Surrogate-model predictions

LiF(100) (Fm-3m)/ThCl4(101) (I41/amd) interface / ML-r2SCAN+rVV10 / work of separation: 0.26 J/m²